These calculated values have been blurred a little, so none is exact

o-HfO₂ (Pca2₁, #29), F–N complex (F_{O}–N_{O}) by approximate HSE06 -> Eb (energy cost of separating the pair) for neutral defects 3.83 eV